Machine-learning estimates, not calculations

- TaRu(101) on top of silver gallium selenide (101): ML-estimated r2SCAN+rVV10 (remark: this method failed a lab check: work of separation) work of separation 2 J/m²
- magnesium scandium sulfide (100) on top of RbNdO<sub>2</sub>(10-14): ML-estimated r2SCAN+rVV10 work of separation 1.1 J/m²
- tantalum arsenide (001) on top of Mo<sub>3</sub>B<sub>2</sub>(100): ML-estimated r2SCAN+rVV10 work of separation 4.9 J/m²
- nickel subsulfide (10-11) on top of Sr<sub>2</sub>Ru<sub>3</sub>O<sub>10</sub>(10-1): ML-estimated r2SCAN+rVV10 work of separation 1.5 J/m²
- chrome carbide (001) on top of silver(110): ML-estimated r2SCAN+rVV10 work of separation 2.5 J/m²
- dirhodium phosphide (100) on top of LiPd(0001): ML-estimated r2SCAN+rVV10 work of separation 3.1 J/m²
- Fm-3m Pd(111) on P-3m1 Ge2Sb2Te5(0001): ML-estimated r2SCAN+rVV10 (remark: this method failed a lab check: work of separation) work of separation 1.8 J/m²
- MgPd(100) on top of LuIr<sub>2</sub>(100): ML-estimated r2SCAN+rVV10 work of separation 3.3 J/m²
- copper(001)–palladium monosilicide (111) interface: ML-estimated r2SCAN+rVV10 (remark: this method has passed no lab check, and failed one on pairs that react) work of separation 2.8 J/m²
- copper(111)–Sr-terminated SrVO<sub>3</sub>(001) interface: ML-estimated r2SCAN+rVV10 (remark: this method has passed no lab check, and failed one on pairs that react) work of separation 1 J/m²
- P-6m2 LiPd(10-10) on Fm-3m CaTe(100): ML-estimated r2SCAN+rVV10 (remark: this method failed a lab check: work of separation) work of separation 1.4 J/m²
- yttrium dodecaboride (111) on top of osmium(0001): ML-estimated r2SCAN+rVV10 work of separation 6.3 J/m²
- tantalum carbide (100) on top of Sr<sub>2</sub>Ru<sub>3</sub>O<sub>10</sub>(10-1): ML-estimated r2SCAN+rVV10 work of separation 2.8 J/m²
- xenon difluoride (101) on top of cuprous oxide (110): ML-estimated r2SCAN+rVV10 work of separation 1.4 J/m²
- R-3m PdCoO2(01-12) on Pnma LaYO3(100): ML-estimated r2SCAN+rVV10 (remark: this method failed a lab check: work of separation) work of separation 1.7 J/m²
- HfMo<sub>2</sub>(100) on top of nickel germanide (001): ML-estimated r2SCAN+rVV10 work of separation 4.6 J/m²
- Ti<sub>2</sub>InN(0001) on top of barium carbonate (001): ML-estimated r2SCAN+rVV10 (remark: this method failed a lab check: work of separation) work of separation 0.4 J/m²
- zirconium digermanide (010) on top of AlGa<sub>3</sub>N<sub>4</sub>(010) [wurtzite (11-20)]: ML-estimated r2SCAN+rVV10 (remark: this method failed a lab check: work of separation) work of separation 2.8 J/m²
- Ba<sub>3</sub>W<sub>2</sub>O<sub>9</sub>(11-20) on top of ruthenium diarsenide (010): ML-estimated r2SCAN+rVV10 work of separation 0.4 J/m²
- Nb<sub>3</sub>Te(100) on top of rubidium sulfide (110): ML-estimated r2SCAN+rVV10 (remark: this method failed a lab check: work of separation) work of separation 1.1 J/m²
- W(110) on BiOCl(001) (matlockite structure): ML-estimated r2SCAN+rVV10 (remark: this method failed a lab check: a work of adhesion's change between two substrates) work of separation 0.6 J/m²
- magnesium(0001)–platinum silicide (111) interface: ML-estimated r2SCAN+rVV10 (remark: this method has passed no lab check, and failed one on pairs that react) work of separation 2.2 J/m²
- molybdenum disilicide (110) on top of ruthenium dioxide (100): ML-estimated r2SCAN+rVV10 work of separation 2.9 J/m²
- Fm-3m VH2(111) on I41md TaAs(101): ML-estimated r2SCAN+rVV10 work of separation 2.3 J/m²
- Zr<sub>2</sub>Ni(110) on top of calcium(111): ML-estimated r2SCAN+rVV10 work of separation 2 J/m²
- vanadium(100) on top of Ga<sub>4</sub>GeO<sub>8</sub>(20-1): ML-estimated r2SCAN+rVV10 (remark: this method failed a lab check: work of separation) work of separation 1.5 J/m²
- lead tetrafluoride (001) on top of barium oxide (100): ML-estimated r2SCAN+rVV10 work of separation 1 J/m²
- Hf<sub>2</sub>Ge(112) on top of LaZn<sub>5</sub>(0001): ML-estimated r2SCAN+rVV10 work of separation 3.6 J/m²
- tungsten(110)–Zr-terminated calcium zirconate (010) interface: ML-estimated r2SCAN+rVV10 (remark: this method failed a lab check: a work of adhesion's change between two substrates) work of separation 2 J/m²
- NbAu<sub>2</sub>(11-20) on top of boron arsenide (110): ML-estimated r2SCAN+rVV10 (remark: this method failed a lab check: work of separation) work of separation 2.4 J/m²
- hafnium monosilicide (110) on top of tantalum nitride (10-11) (P-62m): ML-estimated r2SCAN+rVV10 work of separation 3.1 J/m²
- tungsten monoboride (001) on top of MgCu<sub>2</sub>(100): ML-estimated r2SCAN+rVV10 work of separation 3.2 J/m²